Neither calculated nor measured, every value below is a machine-learned model's estimate of what the named method would find. Some random noise has been added.

For the Sn(100)/ZnAl<sub>2</sub>O<sub>4</sub>(001) (spinel type) interface with a sheet density of 1.1e15 fluorine atoms per cm² (remark: not checked against measurements), the work of separation after relaxation at the ML-predicted r2SCAN meta-GGA level of theory is 0.5 J m-2.
The relaxed work of adhesion obtained with ML-predicted r2SCAN meta-GGA for In(101) in contact with LiF(001) (rock salt type) across an interface containing sulfur at a dose of 5.4e14 cm^-2 (remark: not checked against measurements) is 0.1 J m-2.
Question: For the palladium interstitial at the plane of contact between Ir and SiGe(110) (remark: an idealized interface), what is the bulk-to-interface segregation energy in ML-predicted r2SCAN meta-GGA? Answer: about -2.1 eV.
At the ML-predicted HSE06 hybrid DFT level, the pairing energy (neutral defects, energy cost of separating the pair) for the (Pd$_{Si}$–Be$_{Si}$) defect complex in zinc blende SiGe (an ordered alloy) is 0.4 eV.
Note on the Rh(001)/SiC(10-10) (4H structure) junction incorporating 10.8 atoms/nm² of sulfur (remark: this method failed its lab check): separation energy per unit area (after relaxation, impurity kept on the side that minimizes the energy) with ML-predicted r2SCAN+rVV10 is 1.19 J m-2.
In ML-predicted r2SCAN meta-GGA, the energy of segregation (dopant at the optimal interface site minus dopant in the semiconductor) associated with an extra carbon atom between lattice sites at the IrSn<sub>2</sub> (relaxed from COD 9009019)/Ge(110) interface (remark: an idealized interface) is about -2.00 eV.
For La on Si's site next to P on Ge's site in zinc-blende SiGe (F-43m, an ordered alloy), the binding energy of the complex (neutral pair from neutral constituents, positive means attraction) at the ML-predicted HSE06 hybrid DFT level of theory is about 2.4 eV.
Checked the ML-predicted HSE06 hybrid DFT association energy (positive = bound) for neutral pair from neutral constituents for a nearest-neighbor Mg_Si–Ta_Si pair in silicon (Si) and got 2.4 eV.
At the ML-predicted HSE06 hybrid DFT level, the E_bind (energy cost of separating the pair) for neutral pair from neutral constituents for a Cr–Ni defect pair (Cr(i)–Ni(i)) in diamond-cubic germanium (#227) is 1.0 eV.
For the interface between Au(001) and Pd<sub>2</sub>Si(11-21) (Fe2P type) containing 4.7e14 sulfur atoms per square centimetre (remark: this method has passed no lab check, and failed one on pairs that react), the relaxed film-substrate work of separation expected from ML-predicted r2SCAN+rVV10 is about 1.4 J m-2.
The pairing energy for neutral defects (positive if bound) that ML-predicted HSE06 hybrid DFT assigns to the Co–Cr complex (Co_{B}–Cr_{i}) in hexagonal BN is 2.01 eV.
Estimated pairing energy (positive = bound) for neutral defects for Nb on Ca's site next to interstitial Ag in CaF2 (Fm-3m) (ML-predicted HSE06 hybrid DFT): -0.3 eV.
